Neural-network predictions for materials that may not exist:

Calculations on Mg3Sc6TiZnPd5 (No. 11) with ML-r2SCAN yield a bare plasma frequency ω_pl of 2.22 eV.
Calculations on C2AuGeFe4 (No. 121) with ML-r2SCAN yield a bare plasma frequency ω_pl of 2.11 eV.